# Predictions of a model fitted to DFT for materials that may not exist (not calculations)

With ML-r2SCAN+rVV10 with HSE06 band edges, we obtain for a film of TiAl(101) on PbO(001) an n-type SBH of 0.57 eV. Calculations on a film of CuPd(110) on CaF₂(111) with ML-r2SCAN+rVV10 with HSE06 band edges yield an n-type SBH of 4.21 eV. Calculations on RuAl(110) on Ta2O5(100) (B-type pentoxide structure) with ML-r2SCAN+rVV10 with HSE06 band edges yield an n-type SBH of 1.03 eV. With ML-r2SCAN+rVV10 with HSE06 band edges, we obtain for a film of Ba(110) on CaO(001) an n-type SBH of 1.36 eV. Calculations on Cu3Au(111) on BaSO4(001) (baryte structure) with ML-r2SCAN+rVV10 with HSE06 band edges yield an n-type SBH of 4.31 eV. Calculations on a film of Ir(111) on KBr(110) with ML-r2SCAN+rVV10 with HSE06 band edges yield an n-type SBH of 2.78 eV. Calculations on Ag(111) on SnO2(110) (rutile structure) with ML-r2SCAN+rVV10 with HSE06 band edges yield an n-type SBH of -0.28 eV. Calculations on a film of Cu(001) on BeO(112̄0) with ML-r2SCAN+rVV10 with HSE06 band edges yield an n-type SBH of 4.98 eV. With ML-r2SCAN+rVV10 with HSE06 band edges, we obtain for Tl(0001) on Ta3N5(110) (pseudobrookite structure) an n-type SBH of 0.27 eV. Calculations on a film of Co(0001) on MgSiN₂(100) with ML-r2SCAN+rVV10 with HSE06 band edges yield an n-type SBH of 3.14 eV. With ML-r2SCAN+rVV10 with HSE06 band edges, we obtain for a film of Ni(001) on LiCl(001) an n-type SBH of 3.56 eV. Calculations on a film of Ni(001) on Nb₂O₅(110) with ML-r2SCAN+rVV10 with HSE06 band edges yield an n-type SBH of 0.97 eV. With ML-r2SCAN+rVV10 with HSE06 band edges, we obtain for a film of Hf(0001) on LaPO₄(010) an n-type SBH of 2.64 eV. With ML-r2SCAN+rVV10 with HSE06 band edges, we obtain for a film of Pt(111) on SnO(001) an n-type SBH of -0.06 eV. Calculations on TiAl(101) on PbF2(111) (fluorite structure) with ML-r2SCAN+rVV10 with HSE06 band edges yield an n-type SBH of 1.94 eV. Calculations on a film of Au(001) on LaOBr(001) with ML-r2SCAN+rVV10 with HSE06 band edges yield an n-type SBH of 1.94 eV. With ML-r2SCAN+rVV10 with HSE06 band edges, we obtain for a film of Fe(110) on YOF(0001) an n-type SBH of 2.73 eV. With ML-r2SCAN+rVV10 with HSE06 band edges, we obtain for a film of Ce(111) on MgF₂(110) an n-type SBH of 1.97 eV. With ML-r2SCAN+rVV10 with HSE06 band edges, we obtain for W(110) on ZnO(11−20) (wurtzite structure) an n-type SBH of -0.21 eV. Calculations on a film of Pb(111) on rutile-structured SiO₂(100) with ML-r2SCAN+rVV10 with HSE06 band edges yield an n-type SBH of 1.69 eV. With ML-r2SCAN+rVV10 with HSE06 band edges, we obtain for a film of In(101) on LiCl(001) an n-type SBH of 3.65 eV. Calculations on a film of Mo(110) on CaMoO₄(001) with ML-r2SCAN+rVV10 with HSE06 band edges yield an n-type SBH of 0.64 eV. Calculations on Pd(001) on ZnO(11−20) (wurtzite structure) with ML-r2SCAN+rVV10 with HSE06 band edges yield an n-type SBH of 0.53 eV. Calculations on a film of CuZn(110) on LiF(001) with ML-r2SCAN+rVV10 with HSE06 band edges yield an n-type SBH of 6.29 eV.